Task: estimate the ML-r2SCAN meta-GGA result for crystalline Re on a-HfO₂, interfacial oxygen 7 nm⁻² (remark: a learned potential made the glass; this method failed a lab check).
Answer: effective work function 4.9 eV

Task: estimate the ML-r2SCAN with HSE06 band edges result for H in an interstitial position (Hᵢ) in RuMo₂Se₄ (P1̄) (optimal growth conditions for forming the defect) (remark: further charges may be stable).
Answer: ΔHf (EF = E_VBM + Eg/2) 1.4 eV

Task: estimate the ML-r2SCAN meta-GGA result for Pd and Te on each other's sites in NiPdTe₆ (R3̄) (charge: 0).
Answer: energy required to interchange two atoms on nearby lattice sites 1.3 eV

Task: estimate the ML-r2SCAN meta-GGA result for amorphous In79Ni21 oxynitride with 5% N (remark: a learned potential made the glass).
Answer: static dielectric constant 16

Q: What does ML-DFT (PBEsol) give for Ti₃Fe₂Au₂C₃ (Cmm2)?
A: The bulk modulus B is 210 GPa.

Q: What does ML-HSE06 + spin-orbit coupling give for the Al₀.₁₈₇₅Ga₀.₈₁₂₅Sb–InP₀.₈₁₂₅Sb₀.₁₈₇₅ heterointerface on a (001) InAs substrate (remark: this method failed a lab check)?
A: The conduction band lineup (InP₀.₈₁₂₅Sb₀.₁₈₇₅ measured from Al₀.₁₈₇₅Ga₀.₈₁₂₅Sb) is -0.7 eV.

Q: What does an ML model of the study of adsorption in HSE06+D4 (starting from r2SCAN's structures) give for the (001) face of NbPd₂Cu₆Au₄ (Immm)?
A: The CO adsorption energy (HSE06+D4) is -1.2 eV.

Q: What does ML-r2SCAN+rVV10 give for amorphous Ag61Mg39 oxide (remark: a learned potential made the glass)?
A: The density is 5.9 g/cc.

Q: What does ML-DFT (PBEsol) give for Gd₃Ga₆Ge₃Mo₃C₂ (Cm)?
A: The electron-phonon resistivity at 300 K is 82 micro-ohm cm.

Task: estimate the ML-r2SCAN meta-GGA result for Hf₂Zr₂TeSeN₄ (Pc).
Answer: hole mass 0.5 m_e

Q: What does ML-r2SCAN+rVV10 with HSE06 band edges give for the 1L-HfSe₂/VTe₂ interface (remark: this method failed a lab check)?
A: The n-type barrier height is 0.3 eV.

Task: estimate the ML-r2SCAN+rVV10 result for Hg₂Ge₂Se₅ (P6₃/m) (calculated at 300 K).
Answer: isotopically pure κph 0.6 W/m-K